Estimates from a network trained on simulations for possibly hypothetical materials

[ML-r²SCAN+rVV10] AgMgAlTe3 (Cm, monoclinic): predicted direct band gap with SOC = 1.15 eV
[ML-r²SCAN+rVV10] RbGeSbS3 (P2_1/m, monoclinic): predicted direct band gap with SOC = 1.35 eV
[ML-HSE06] SrSc2S4 (C2/m, monoclinic): predicted direct band gap with SOC = 2.68 eV
[ML-HSE06] Y2Al4Se9 (P-3c1): predicted direct band gap with SOC = 2.36 eV
[ML-r²SCAN+rVV10] B3H18C16N3O18 (R3m, rhombohedral): predicted direct band gap with SOC = 3.33 eV
[ML-r²SCAN+rVV10] HAcAuS3 (Cmcm, orthorhombic): predicted direct band gap with SOC = 0.86 eV
[ML-r²SCAN+rVV10] PbInClF2 (P2_1/m, monoclinic): predicted direct band gap with SOC = 2.69 eV
[ML-HSE06] TiGeTe3 (R-3, rhombohedral): predicted direct band gap with SOC = 0.68 eV